Properties predicted by machine learning for real and hypothetical materials (not first-principles results):

[ML-r2SCAN+D3] amorphous Ge–Te–Se (18 at.% Ge, 63 at.% Te and 19 at.% Se) (remark: a learned potential made the glass): formation energy = 0.02 eV/atom
[ML-r2SCAN+D3] amorphous Ge–Si–As–S (15 at.% Ge, 14 at.% Si, 24 at.% As and 47 at.% S) (remark: a learned potential made the glass): formation energy = -0.28 eV/atom
[ML-r2SCAN] amorphous Si-Mg-O-N (cation ratio Si:Mg = 54:46, N/(N+O) = 0.27) (remark: a learned potential made the glass): formation energy = -2.38 eV/atom
[ML-r2SCAN] amorphous Mg71Ta16Ti13 oxynitride with 39% N (remark: a learned potential made the glass): formation energy = -2.14 eV/atom
[ML-r2SCAN+D3] amorphous Sb30As18S38Te14 (remark: a learned potential made the glass): formation energy = -0.09 eV/atom
[ML-r2SCAN+D3] amorphous Si–As–Se–S (9 at.% Si, 42 at.% As, 18 at.% Se and 31 at.% S) (remark: a learned potential made the glass): formation energy = -0.15 eV/atom
[ML-r2SCAN+D3] amorphous Ga–Ge–Te–Se (4 at.% Ga, 35 at.% Ge, 26 at.% Te and 35 at.% Se) (remark: a learned potential made the glass): formation energy = -0.10 eV/atom
[ML-r2SCAN] amorphous Mg48Al21Ta20Si11 oxide (remark: a learned potential made the glass): formation energy = -2.98 eV/atom
[ML-r2SCAN+D3] amorphous Ge41Ga18Te34Se7 (remark: a learned potential made the glass): formation energy = -0.09 eV/atom
[ML-r2SCAN] amorphous Si83Mg11Ti6 oxynitride with 13% N (remark: a learned potential made the glass): formation energy = -2.64 eV/atom
[ML-r2SCAN] amorphous SiAlLaOx (Si:Al:La = 66:31:3) (remark: a learned potential made the glass): formation energy = -2.99 eV/atom
[ML-r2SCAN] amorphous MgAlSiOx (Mg:Al:Si = 55:33:12) (remark: a learned potential made the glass): formation energy = -2.95 eV/atom
[ML-r2SCAN] amorphous Si-La-O-N (cation ratio Si:La = 67:33, N/(N+O) = 0.39) (remark: a learned potential made the glass): formation energy = -2.43 eV/atom
[ML-r2SCAN+D3] amorphous Ge–Si–Sb–Te–Se (13 at.% Ge, 9 at.% Si, 7 at.% Sb, 56 at.% Te and 15 at.% Se) (remark: a learned potential made the glass): formation energy = -0.02 eV/atom
[ML-r2SCAN] amorphous Sc-Y-O-N (cation ratio Sc:Y = 88:12, N/(N+O) = 0.18) (remark: a learned potential made the glass): formation energy = -3.05 eV/atom
[ML-r2SCAN] amorphous SiTaScYOx (Si:Ta:Sc:Y = 38:30:26:6) (remark: a learned potential made the glass): formation energy = -3.15 eV/atom
[ML-r2SCAN] amorphous Si-La-O-N (cation ratio Si:La = 82:18, N/(N+O) = 0.27) (remark: a learned potential made the glass): formation energy = -2.49 eV/atom
[ML-r2SCAN+D3] amorphous As–S (19 at.% As and 81 at.% S) (remark: a learned potential made the glass): formation energy = 0.02 eV/atom
[ML-r2SCAN] amorphous SiTiAlOx (Si:Ti:Al = 64:27:9) (remark: a learned potential made the glass): formation energy = -2.96 eV/atom
[ML-r2SCAN+D3] amorphous Ge36As21S38Se5 (remark: a learned potential made the glass): formation energy = -0.11 eV/atom
[ML-r2SCAN+D3] amorphous GeAsSb (atomic ratio Ge:As:Sb = 30:60:10) (remark: a learned potential made the glass): formation energy = -0.01 eV/atom
[ML-r2SCAN+D3] amorphous Ge–As–Te–S (19 at.% Ge, 22 at.% As, 56 at.% Te and 3 at.% S) (remark: a learned potential made the glass): formation energy = 0.08 eV/atom
[ML-r2SCAN+D3] amorphous Ge26Si7S6Te49Se12 (remark: a learned potential made the glass): formation energy = -0.04 eV/atom
[ML-r2SCAN] amorphous Sc-Si-O-N (cation ratio Sc:Si = 70:30, N/(N+O) = 0.2) (remark: a learned potential made the glass): formation energy = -3.00 eV/atom